According to ML-r2SCAN+rVV10, the neutral Se vacancy (V_Se) in InK5Se4 (P21/c) (selenium-rich environment) has a formation energy of 2.76 eV.